Q: What does an ML model of a dielectric-dependent hybrid with spin–orbit coupling give for the junction between β-(Al0.625Ga0.375)2O3 and β-Al0.75In0.25GaO3, (010) orientation, at the in-plane lattice constant of β-Al1.25In0.5Ga0.25O3 (remark: this method failed a lab check)?
A: The electron barrier from the first layer into the second is -0.76 eV.

Q: What does an ML model of a dielectric-dependent hybrid with spin–orbit coupling give for β-AlGaO3/β-Lu0.5Ga1.5O3 on β-Ga2O3(001) (remark: this method failed a lab check)?
A: The electron barrier from the first layer into the second is -0.55 eV.